Machine-learning estimates, not calculations

estimated DFT-HSE06 run on cubic In₂O₃, pair made of a cadmium atom occupying an indium lattice site and a sulfur atom occupying an oxygen lattice site (Cd_In–S_O) finished: E_bind ((Cd_In-S_O)[3+] from Cd_In[-] + S_O[4+], positive if bound) = 2.49 eV